Estimates, from a fitted model

For each compound: ML-estimated thermal conductivity κ [W/(m K)]; ML-estimated polycrystalline Young's modulus [gigapascals]; ML-estimated bulk modulus B [GPa]
Ho9Nb7O31 is 2.36, 179, 171
cubic Li0.92K0.08F (Fm-3m) is 6.1, 98, 62
Ba2NaInS4 is 1.15, 53, 40.5
FeSTe is 4.78, 213, 110
BaCd2Bi2 is 1.20, 44.4, 36.8
Rb3CF7 is 0.69, 22.9, 21.6
cubic ordered Mg2Sn0.75Si0.25 (Fm-3m) is 3.73, 82, 45.0
Cu1.4875Fe0.2625P2Sr is 2.52, 115, 77
RbCu5Te3 is 0.84, 41.0, 39.8
Zn0.98Hg0.02S is 9.4, 86, 76
Y3In5S12 is 1.60, 73, 70
Sc1.02Ti0.1Ir0.98Ga0.9 is 14.3, 161, 150
K2AgBr3 is 0.73, 22.9, 19.6
GaNaS2 is 3.50, 39.3, 36.0
Ca0.6La0.2Sc0.4Sn0.8O3 is 2.74, 198, 162
ErAsO4 is 9.2, 160, 144
LiRhS2 is 4.69, 106, 77
EuGa2Ge2 is 9.9, 83, 56
Rb2PdCl4 is 1.15, 18.3, 13.6
Bi2CaCd2 is 1.30, 42.7, 41.2
CsMgAg3C3O6 is 1.02, 52, 51
Sc4BiS9In is 1.14, 83, 70
HoCr9NiS13 is 2.04, 104, 86
Nd1.6La0.4Hf2O7 is 1.64, 230, 175